Neural-network predictions for known or invented materials (not calculations):

According to ML-r2SCAN meta-GGA, Cs1 P2 Pd2 (P4/mmm, No. 123) has a phonon cut-off frequency ν_max of 386 cm-1. At the ML-r2SCAN meta-GGA level, Ca3 Ge1 O5 (P4_2/m, No. 84) shows a phonon cut-off frequency ν_max of 795 cm-1. According to ML-r2SCAN meta-GGA, Cl1 Er1 O4 W1 (C2/m, No. 12) has a phonon cut-off frequency ν_max of 1030 cm-1. According to ML-r²SCAN+rVV10, Be4TeSe3 (Pmm2) has a phonon cut-off frequency ν_max of 597 cm-1. At the ML-r2SCAN meta-GGA level, Au1 Hf1 In1 (F-43m, No. 216) shows a phonon cut-off frequency ν_max of 175 cm-1. According to ML-r2SCAN meta-GGA, Hf1 Sn1 (P2_13, No. 198) has a phonon cut-off frequency ν_max of 186 cm-1. According to ML-r2SCAN meta-GGA, F5 K1 O1 Rb2 Zr1 (I4mm, No. 107) has a phonon cut-off frequency ν_max of 770 cm-1. At the ML-r2SCAN meta-GGA level, As3 Co1 Fe1 Se2 V2 (P4/nmm, No. 129) shows a phonon cut-off frequency ν_max of 336 cm-1. At the ML-r²SCAN+rVV10 level, LiBiTe2 (C2) shows a phonon cut-off frequency ν_max of 253 cm-1. According to ML-r2SCAN meta-GGA, CaSbF5 (Cc) has a phonon cut-off frequency ν_max of 582 cm-1. According to ML-r2SCAN meta-GGA, Mo2 Nb5 Ti1 (P-4m2, No. 115) has a phonon cut-off frequency ν_max of 271 cm-1. According to ML-r2SCAN meta-GGA, LaSc4In2N7 (P-3m1) has a phonon cut-off frequency ν_max of 678 cm-1.